Output of a DFT surrogate for materials that may not exist

At the ML-DD-RSH-CAM level, Eu_Nd in Nd14S39SiU7 (space group P4/nbm) (remark: further charges may be stable; 4f levels left out) shows an acceptor ionization energy (−1/0) of 0.76 eV.

According to ML-r2SCAN with HSE06 band edges, O_S in HK2S4SbZn (space group P-1) (remark: further charges may be stable) has an acceptor ionization energy (−1/0) of 3.27 eV.

According to ML-DFT-HSE06, C_N in Li8N2Se (space group I41md) (remark: further charges may be stable) has an acceptor ionization energy (−1/0) of 2.03 eV.

According to ML-DFT-HSE06, As_Te in TeZn (remark: further charges may be stable) has an acceptor ionization energy (−1/0) of 0.16 eV.

At the ML-r2SCAN with HSE06 band edges level, N_W in N3TbW (space group Iba2) (remark: further charges may be stable; 4f levels left out) shows an acceptor ionization energy (−1/0) of 1.43 eV.

According to ML-DFT-HSE06, F_S in HfP2S6 (space group Fdd2) (remark: further charges may be stable) has an acceptor ionization energy (−1/0) of 1.73 eV.

According to ML-r2SCAN+rVV10 with HSE06 band edges, Si_As in As2La (space group P21/c) (remark: further charges may be stable) has an acceptor ionization energy (−1/0) of 0.12 eV.

According to ML-DFT-HSE06, N_O in Ba6Nb4O18Sn (space group R-3m) (remark: further charges may be stable) has an acceptor ionization energy (−1/0) of 1.64 eV.

According to ML-r2SCAN+rVV10 with HSE06 band edges, Zn_La in La3S6Sb (space group Cmc21) (remark: further charges may be stable) has an acceptor ionization energy (−1/0) of 0.54 eV.

At the ML-r2SCAN+rVV10 with HSE06 band edges level, Mg_Sn in As3Mg2NSn2 (space group C2) (remark: further charges may be stable) shows an acceptor ionization energy (−1/0) of 0.12 eV.

According to ML-DD-RSH-CAM, N_O in Fe2O3 (space group Fdd2) (remark: further charges may be stable) has an acceptor ionization energy (−1/0) of 2.21 eV.

According to ML-DFT-HSE06, V_Ca in Ca2GeP2 (space group P21/c) (remark: further charges may be stable) has an acceptor ionization energy (−1/0) of 0.15 eV.

According to ML-DFT-HSE06, Ag vacancy in Ag2MgSnO4 (space group P21) (remark: further charges may be stable) has an acceptor ionization energy (−1/0) of 0.45 eV.

At the ML-DFT-HSE06 level, Br_S in B2S4Sr (space group P21/c) (remark: further charges may be stable) shows an acceptor ionization energy (−1/0) of 2.88 eV.

At the ML-r2SCAN with HSE06 band edges level, Li_Zn in Cu2GeS2Se2Zn (space group Pmn21) (remark: further charges may be stable) shows an acceptor ionization energy (−1/0) of 0.05 eV.

According to ML-DD-RSH-CAM, Sc_i in AlO5ScTi (space group Cmc21) (remark: further charges may be stable) has an acceptor ionization energy (−1/0) of 6.00 eV.

At the ML-r2SCAN with HSE06 band edges level, V_F in cotunnite-type CaF2 (remark: further charges may be stable) shows an acceptor ionization energy (−1/0) of 8.49 eV.

At the ML-DD-RSH-CAM level, V_Tl in AlGeSe3Tl (space group P21/m) (remark: further charges may be stable) shows an acceptor ionization energy (−1/0) of 0.00 eV.

At the ML-DFT-HSE06 level, N_O in Al5Bi3O12 (space group Ia-3d) (remark: further charges may be stable) shows an acceptor ionization energy (−1/0) of 0.93 eV.

At the ML-r2SCAN+rVV10 with HSE06 band edges level, Sn_In in CdIn2S4 (space group Fddd) (remark: further charges may be stable) shows an acceptor ionization energy (−1/0) of 2.28 eV.

According to ML-DFT-HSE06, C_P in AsGa2P (space group P-4m2) (remark: further charges may be stable) has an acceptor ionization energy (−1/0) of 0.02 eV.

According to ML-r2SCAN+rVV10 with HSE06 band edges, Mg_Ga in Ga2Te3 (space group Cc) (remark: further charges may be stable) has an acceptor ionization energy (−1/0) of 0.06 eV.

According to ML-r2SCAN+rVV10 with HSE06 band edges, Li_Zn in AgGaTe3Zn (space group Cm) (remark: further charges may be stable) has an acceptor ionization energy (−1/0) of 0.04 eV.

According to ML-DD-RSH-CAM, W_Nb in AlNbO4 (space group C2/m) (remark: further charges may be stable) has an acceptor ionization energy (−1/0) of 6.00 eV.

According to ML-DFT-HSE06, Ti_Al in Al2GaN3 (space group Cc) (remark: further charges may be stable) has an acceptor ionization energy (−1/0) of 4.45 eV.

According to ML-r2SCAN with HSE06 band edges, Ge_P in NaPZn (space group P4/nmm) (remark: further charges may be stable) has an acceptor ionization energy (−1/0) of 0.35 eV.

According to ML-DD-RSH-CAM, Pa vacancy in CsPa(PO4)2 (space group P-3) (remark: further charges may be stable) has an acceptor ionization energy (−1/0) of 3.13 eV.

According to ML-DFT-HSE06, N_O in melilite-type Ba2Ge2O7Zn (remark: further charges may be stable) has an acceptor ionization energy (−1/0) of 2.18 eV.

According to ML-DFT-HSE06, Fe_Li in LiN3Si2 (space group Cmc21) (remark: further charges may be stable) has an acceptor ionization energy (−1/0) of 5.35 eV.

At the ML-DFT-HSE06 level, a vanadium-on-indium substitution in Al3As4In (space group P-43m) (remark: further charges may be stable) shows an acceptor ionization energy (−1/0) of 1.58 eV.

At the ML-r2SCAN with HSE06 band edges level, V_Se in AgAuSe4SiZn (space group I-4) (remark: further charges may be stable) shows an acceptor ionization energy (−1/0) of 1.05 eV.